Machine-learning estimates, not calculations

compound; method; work of separation [J m-2]
cubic BeS(111)A on top of hexagonal BN(0001); ML-r2SCAN+rVV10; 0.41